Q: What does ML-r2SCAN+rVV10 with HSE06 band edges give for Pm-3m RuAl(111) on Cmc21 Rb2S3(110) (remark: this method failed a lab check)?
A: The electron barrier is 1.6 eV.

Q: What does ML-r²SCAN give for AuIn2La [Cmcm, no. 63]?
A: The plasma frequency is 3.3 eV.

Q: What does ML-DD-RSH-CAM give for a missing As atom in AlAsCdS [R3m, no. 160] (remark: further charges may be stable)?
A: The transition level above valence band (0/-1) is 1.8 eV.

Q: What does ML-r²SCAN give for Rh2Ge on SiGe(001)?
A: The interface energy is -0.1 J/m².

Q: What does ML-r²SCAN give for BeGa31Si32 [P-43m, no. 215]?
A: The energy of formation is 0.0 eV per atom.

Q: What does ML-r2SCAN with HSE06's shift give for amorphous Si62Hf38 oxynitride with 34% N (remark: a learned potential made the glass; this method failed a lab check)?
A: The estimated Tauc gap is 4.3 eV.

Q: What does ML-HSE06+SOC give for the In0.875Ga0.125As0.8125P0.1875/InAs0.4375P0.5625 heterojunction, coherently strained to (001)-oriented GaSb (remark: this method failed a lab check)?
A: The hole barrier from the first layer into the second is 0.1 eV.

Q: What does ML-r2SCAN+rVV10 give for C18H30N4O8S2 [P-1, no. 2]?
A: The energy of formation is -0.4 eV per atom.

Q: What does ML-r2SCAN with HSE06 band edges give for Sc2Pt in contact with ZnO (0001) (remark: this method failed a lab check)?
A: The electron barrier is -0.4 eV.

Task: estimate the ML-r2SCAN with HSE06 band edges result for P on S's site in In2GeS4 [C2/m] (in the growth that favours it most) (remark: further charges may be stable).
Answer: formation energy with Fermi level in mid gap 0.7 eV

Q: What does ML-r²SCAN give for F7Ni12Sc21 [C222_1, no. 20]?
A: The resistivity at 300 K is 155 μΩ cm.

Task: estimate the ML-r2SCAN+rVV10 with HSE06 band edges result for cubic V3Si (110) deposited on cubic Cu3TaS4 (100) (remark: this method failed a lab check).
Answer: electron barrier 1.2 eV

Q: What does ML-r2SCAN+rVV10 with HSE06 band edges give for the TiC (100)/ZrSe2 monolayer junction (remark: this method failed a lab check)?
A: The electron barrier is 0.3 eV.

Q: What does ML-DD-r2SCANH with spin-orbit coupling give for Ga2SeTe3Zn [P1, no. 1]?
A: The estimated band gap is 1.9 eV.

Task: estimate the ML-r2SCAN with hybrid band edges result for an a-Ti0.6Er0.4O1.8/4H-SiC gate stack (remark: a learned potential made the glass; this method failed a lab check; 4f levels left out).
Answer: electron barrier -0.3 eV

Task: estimate the ML-r2SCAN+rVV10 result for Ir(001) on CoSi2(110) (fluorite structure) (remark: this method failed a lab check).
Answer: work of separation 5.3 J/m²